Surrogate-model predictions for materials that may not exist

| Crystal | Space group | Functional | Density [g/cc] |
|---|---|---|---|
| Mn2CdC6N6 | P-3m1 | ML-DFT-r2SCAN | 2.90 |
| Au2Pt6Rb | I4/mmm | ML-DFT-r2SCAN | 16.6 |
| CuHoGe | P6_3mc | ML-DFT-r2SCAN | 9.07 |
| Y9Sc6In3As2Pb15 | C2/m | ML-DFT-r2SCAN | 8.25 |